Machine-learning estimates, not calculations

P on N's site next to interstitial O in h-BN (P63/mmc) was studied in surrogate HSE06 (remark: shallow levels aren't counted), where its acceptor ionization energy (-/0) equals 3.77 eV.
Within ML-predicted HSE06, Ca on Al's site next to interstitial Mn in alpha-Al2O3 (R-3c) is found to have an E_bind (positive means attraction) for neutral defects of 5.16 eV.
The molybdenum-vacancy pair (Mo_Y–v_O) in C-type Y2O3 was studied in ML-estimated HSE06, where its E_bind (positive means attraction) for Mo_Y^{2-} + v_O^{-} ⇌ (Mo_Y-v_O)^{3-} equals 1.51 eV.
The lithium-oxygen pair (Li_i–O_i) in 2H-WSe2 was studied in estimated HSE06, where its E_bind (positive means attraction) for neutral defects equals 0.28 eV.
Within surrogate HSE06, the carbon-gallium pair (C_Si–Ga_Si) in β-Si3N4 (remark: shallow levels aren't counted) is found to have a transition level ε(-/0) measured down from the CBM of 4.54 eV.
The titanium-zinc pair (Ti_Ga–Zn_Ga) in InGaZnO4 (P2/m) (ordered alloy structure) was studied in ML-estimated HSE06, where its E_bind (positive means attraction) for Ti_Ga^{+} + Zn_Ga^{-} ⇌ (Ti_Ga-Zn_Ga)^{0} equals 0.5 eV.
Si on In's site next to Y on In's site in bixbyite In2O3 (Ia-3) was studied in surrogate HSE06, where its E_bind (positive means attraction) for Fermi level in the middle of the gap equals 0.19 eV.
Within ML-estimated HSE06, the niobium-fluorine pair (Nb_Si–F_i) in alpha-quartz SiO2 is found to have an E_bind (positive means attraction) for neutral defects of 4.58 eV.
The strontium-hydrogen pair (Sr_Cu–H_i) in cuprite (Cu2O) was studied in ML-HSE06, where its E_bind (positive means attraction) for Sr_Cu^{+} + H_i^{0} ⇌ (Sr_Cu-H_i)^{+} equals 0.28 eV.
A substitutional boron impurity paired with a substitutional vanadium impurity in Ge was studied in ML-estimated HSE06, where its E_bind (positive means attraction) for neutral defects equals 1.05 eV.
Within estimated HSE06, the aluminum-chromium pair (Al_Zr–Cr_i) in monoclinic ZrO2 (remark: shallow levels aren't counted) is found to have an acceptor ionization energy (-/0) of 4.29 eV.
The fluorine-zinc pair (F_Si–Zn_Si) in 4H-SiC was studied in ML-predicted HSE06, where its E_bind (positive means attraction) for neutral defects equals 3.52 eV.
Within ML-predicted HSE06, the scandium-cobalt pair (Sc_Ti–Co_i) in anatase (TiO2) is found to have an E_bind (positive means attraction) for Sc_Ti^{-} + Co_i^{+} ⇌ (Sc_Ti-Co_i)^{0} of 0.16 eV.
Ni on Ga's site next to interstitial F in zinc-blende GaAs (F-43m) was studied in ML-estimated HSE06 (remark: shallow levels aren't counted), where its transition level ε(2-/-) measured from the VBM equals 0.59 eV.
Al on Cd's site next to C on Te's site in zinc-blende CdTe (F-43m) was studied in estimated HSE06, where its E_bind (positive means attraction) for neutral defects equals 1.4 eV.
Within ML-HSE06, the nitrogen-selenium pair (N_O–Se_O) in rhombohedral LaAlO3 (remark: shallow levels aren't counted) is found to have a transition level ε(+/2+) measured from the VBM of 1.55 eV.